Estimates, from a fitted model

Columns: ML-estimated nanoindentation hardness [GPa]; ML-estimated thermal conductivity [W/(m K)]; ML-estimated volume per atom [Å³ per atom]; ML-estimated Debye characteristic temperature [K]; ML-estimated bulk modulus [GPa]
orthorhombic YPt0.69Zn1.31 [#62] 5.0 17.0 19.55 250 96
Rh6.65Ru0.35B3 7.5 13.9 11.62 378 262
Ag2BaGeS3Se 1.8 0.483 24.2 198 42.4
B6N 37 66 7.05 1355 218
tetragonal CeFe2Si2 [#139] 7.9 6.4 16.07 398 114
Eu9Ga3BHO20 9 3.00 13.12 372 136
Ti0.91Ir0.09 [Im-3m] 3.9 7.5 17.02 314 118
FeSi3V7 12 8.7 13.04 581 190
Hf2Ta2O9 9 4.02 11.82 445 191
MgNb2 3.3 17.8 18.88 315 117
ZrMoWC3 19 19.0 11.05 589 307
Hf3SnN2 5.6 12.8 14.84 336 194
Ti1.08Nb0.9Fe0.0402Cr3.9798 9 29.9 13.90 482 204
cubic Cu2InVSe6 [#225] 2.3 1.06 23.0 192 35.5
Fe0.93Ni0.07Sb [Pnma] 5.6 2.86 17.52 322 98
TiRh3Ge 6.4 3.21 14.20 354 214
tetragonal CeAg9Te6 [#140] 0.9 0.300 25.1 152 49.2
Nb0.9723Re0.0277 1.3 39.9 18.00 274 178
CePd2B2Hf 10 16.2 14.98 315 153
PrTiSi4 9 17.9 17.53 502 108
Nb0.91Mo0.09 2.0 34.8 17.82 270 179
Ir0.93Pt0.03Cu0.01Te1.98S0.016Se0.024Bi0.01 2.4 3.55 23.9 197 82
LiB2 13 49.6 9.19 948 100
B2Rh3 [I4/mmm] 9 19.9 11.01 404 252